formula, space group, theory, mean electron mass [electron masses]
KSi₂As₃, "C2/c, no. 15", ML-r2SCAN+rVV10, 0.40